Estimates for ideal, clean interfaces

At the estimated r²SCAN+rVV10 level, cubic TiN(100) deposited on hexagonal BaAg$_{5}$(10$\bar{1}$0) shows a work of separation of 1.15 J/m². At the estimated r²SCAN+rVV10 level, tetragonal MnIr(101) deposited on cubic CdTe(100) (remark: this method failed a lab check: work of separation) shows a work of separation of 1.59 J/m². According to estimated r²SCAN+rVV10, hexagonal Ta$_{3}$AlC$_{2}$(0001) deposited on cubic Ca(111) has a work of separation of 2.7 J/m². At the estimated r²SCAN+rVV10 level, tetragonal ZnGeAs$_{2}$(110) deposited on orthorhombic Sr$_{2}$Ta$_{2}$O$_{7}$(010) shows a work of separation of 0.66 J/m². At the estimated r²SCAN+rVV10 level, Pna21 MgSiN2(100) on P42/mnm SnO2(100) shows a work of separation of 2.72 J/m². At the estimated r²SCAN+rVV10 level, monoclinic TaAs$_{2}$(20$\bar{1}$) deposited on rhombohedral MgCN$_{2}$(01$\bar{1}$2) (remark: this method failed a lab check: work of separation) shows a work of separation of 0.47 J/m². According to estimated r²SCAN+rVV10, a Pb(001)/HfSi$_{2}$(111) stack (remark: this method has passed no lab check, and failed one on pairs that react) has a work of separation of 1.14 J/m². According to estimated r²SCAN+rVV10, cubic CsBr(110) deposited on orthorhombic Sr$_{2}$GeSe$_{4}$(100) has a work of separation of 0.5 J/m².